Values estimated by a neural network for real and hypothetical materials.

With ML-r²SCAN, quasi-harmonic to first order, we obtain for LaCoSn in P-62m a r²SCAN orientation-averaged coefficient of linear thermal expansion at 300 K of 13.9 ppm/°C.
With ML-r²SCAN, quasi-harmonic to first order, we obtain for Hf4ZnC2P in Pmmm a r²SCAN orientation-averaged coefficient of linear thermal expansion at 300 K of 7.0 ppm/°C.
Calculations on HgNiS2 in P-4m2 with ML-r²SCAN+rVV10, quasi-harmonic to first order yield a r²SCAN orientation-averaged coefficient of linear thermal expansion at 300 K of 4.8 ppm/°C.
Calculations on Ni3N in P6322 with ML-r²SCAN yield a mean linear CTE at 300 K of 9.7 ppm/°C.
Calculations on Ir8La16Ni7O48Y in P-1 with ML-r²SCAN, quasi-harmonic to first order yield a r²SCAN orientation-averaged coefficient of linear thermal expansion at 300 K of 7.9 ppm/°C.
With ML-r²SCAN+rVV10, we obtain for wurtzite zinc polonide a mean linear CTE at 300 K of 8.0 ppm/°C.
Calculations on Mn8MoO32S7 in Cmm2 with ML-r²SCAN, quasi-harmonic to first order yield a r²SCAN orientation-averaged coefficient of linear thermal expansion at 300 K of 11.6 ppm/°C.
With ML-r²SCAN, we obtain for Ca3Ga3P3Rh in P63 a mean linear CTE at 300 K of 12.8 ppm/°C.
With ML-r²SCAN, we obtain for ScSi2 in Cmcm a mean linear CTE at 300 K of 11.6 ppm/°C.
With ML-r²SCAN+rVV10, quasi-harmonic to first order, we obtain for Ga2Sn4O11 in P-1 a r²SCAN orientation-averaged coefficient of linear thermal expansion at 300 K of 3.1 ppm/°C.
Calculations on MgCo2As2 in I4/mmm with ML-r²SCAN, quasi-harmonic to first order yield a r²SCAN orientation-averaged coefficient of linear thermal expansion at 300 K of 15.0 ppm/°C.
Calculations on O5SrV2 in Pmmn with ML-r²SCAN+U yield a mean linear CTE at 300 K of 9.9 ppm/°C.
Calculations on Tm3Zr4 in Immm with ML-r²SCAN yield a mean linear CTE at 300 K of 8.2 ppm/°C.
Calculations on CoFeGa6O12 in P4322 with ML-r²SCAN, quasi-harmonic to first order yield a r²SCAN orientation-averaged coefficient of linear thermal expansion at 300 K of 5.6 ppm/°C.
With ML-r²SCAN, quasi-harmonic to first order, we obtain for SrMg2Si2O7 in Pnma a r²SCAN orientation-averaged coefficient of linear thermal expansion at 300 K of 10.3 ppm/°C.
With ML-r²SCAN, we obtain for CdLiPS4 in I-4 a mean linear CTE at 300 K of 12.8 ppm/°C.
With ML-r²SCAN, we obtain for Sr9Ga8Ge6Sb19P in F-43m a mean linear CTE at 300 K of 12.0 ppm/°C.
Calculations on V3Pd in Pm-3m with ML-r²SCAN, quasi-harmonic to first order yield a r²SCAN orientation-averaged coefficient of linear thermal expansion at 300 K of 9.0 ppm/°C.
With ML-r²SCAN+rVV10, quasi-harmonic to first order, we obtain for BaAu3GaS4 in Pnna a r²SCAN orientation-averaged coefficient of linear thermal expansion at 300 K of 11.4 ppm/°C.
With ML-r²SCAN, we obtain for BaGeMg in P213 a mean linear CTE at 300 K of 15.0 ppm/°C.
With ML-r²SCAN, quasi-harmonic to first order, we obtain for N4Pu4Ti7Zr in Cmmm a r²SCAN orientation-averaged coefficient of linear thermal expansion at 300 K of 8.0 ppm/°C.
With ML-r²SCAN, quasi-harmonic to first order, we obtain for Be4Ca2N6Ra3 in P-3 a r²SCAN orientation-averaged coefficient of linear thermal expansion at 300 K of 12.1 ppm/°C.
With ML-r²SCAN, we obtain for As2Nb5O9 in P4/mmm a mean linear CTE at 300 K of 5.5 ppm/°C.
Calculations on GaKTe2 in I-42d with ML-r²SCAN+rVV10 yield a mean linear CTE at 300 K of 19.6 ppm/°C.